Calculated results with some random noise added

| Compound | Case | Functional | Remark | Binding energy for all-neutral constituents [eV] |
|---|---|---|---|---|
| m-HfO2 | nearest-neighbour pair of substitutional Al on the Hf site and substitutional In on the Hf site | approximate HSE06 | the host may rearrange around Al_Hf–In_Hf(0) | 1.85 |